# Machine-learning estimates for materials that may not exist

With ML-DFT (r2SCAN), we obtain for the interface between BiSn and a-HfO2 (remark: a learned potential made the glass; this method failed a lab check) an effective work function of 4.36 eV.
Calculations on the interface between AlIr and a-HfO2 with ML-DFT (r2SCAN) (remark: a learned potential made the glass; this method failed a lab check) yield an effective work function of 3.96 eV.
With ML-DFT (r2SCAN), we obtain for the interface between SiCa and a-HfO2, with 4.5 interfacial O atoms per nm² (remark: a learned potential made the glass; this method failed a lab check) an effective work function of 3.42 eV.
With ML-DFT (r2SCAN), we obtain for the interface between Al3Ga and a-ZrO2 (remark: a learned potential made the glass; this method failed a lab check) an effective work function of 3.69 eV.
Calculations on the interface between Ir3Lu and a-HfO2 with ML-DFT (r2SCAN) (remark: a learned potential made the glass; this method failed a lab check) yield an effective work function of 4.04 eV.
With ML-DFT (r2SCAN), we obtain for the interface between Os3In and a-HfO2 (remark: a learned potential made the glass; this method failed a lab check) an effective work function of 4.13 eV.
Calculations on the interface between BaCd and a-HfO2, with 4.5 interfacial O atoms per nm² with ML-DFT (r2SCAN) (remark: a learned potential made the glass; this method failed a lab check) yield an effective work function of 3.55 eV.
With ML-DFT (r2SCAN), we obtain for the interface between RuTl and a-ZrO2 (remark: a learned potential made the glass; this method failed a lab check) an effective work function of 4.04 eV.
Calculations on Bi3Ta on amorphous SiO2 with ML-DFT (r2SCAN) (remark: a learned potential made the glass; this method failed a lab check) yield an effective work function of 4.11 eV.
With ML-DFT (r2SCAN), we obtain for the interface between aluminum antimonide and a-ZrO2 (remark: a learned potential made the glass; this method failed a lab check) an effective work function of 3.67 eV.
Calculations on the interface between MoSr and a-HfO2 with ML-DFT (r2SCAN) (remark: a learned potential made the glass; this method failed a lab check) yield an effective work function of 3.27 eV.
With ML-DFT (r2SCAN), we obtain for the interface between Zr3Ta and a-HfO2 (remark: a learned potential made the glass; this method failed a lab check) an effective work function of 3.53 eV.